Estimates for ideal, clean interfaces

crystal  functional  remark  interfacial work of separation [J m⁻²]
Pm-3m BaMoO3(100) deposited on Pnma SrCaSi(001)  surrogate r2SCAN+rVV10  this method failed a lab check: work of separation  2.3
Cmcm ZrSi2(001) deposited on Pnma Ba3GeO(010)  surrogate r2SCAN+rVV10  this method failed a lab check: work of separation  1.2
Fm-3m YSe(100) deposited on Fd-3m ZnFe2O4(100)  surrogate r2SCAN+rVV10  this method failed a lab check: work of separation  3
Fm-3m TaC(100) deposited on F-43m GaN(110)  surrogate r2SCAN+rVV10  this method failed a lab check: work of separation  2.4
P4/mmm CoPt(100) deposited on Pm-3m Cu3Au(110)  surrogate r2SCAN+rVV10  -  4.3
Fm-3m Rh2P(110) on Pnma MoO3(100)  surrogate r2SCAN+rVV10  this method failed a lab check: work of separation  1
Fm-3m Al(100) on F-43m TiNiSn(110)  surrogate r2SCAN+rVV10  this method failed a lab check: work of separation  2.8
Fm-3m Ca(100) deposited on Pm-3m RuAl(100)  surrogate r2SCAN+rVV10  -  2.9